Estimated by a model fitted to DFT

ML-estimated HSE06 predicts that F on O's site next to S on O's site in InGaZnO4 (space group P2/m) (an ordered alloy) has a fixed-charge binding energy (q = +1) of 0.17 eV.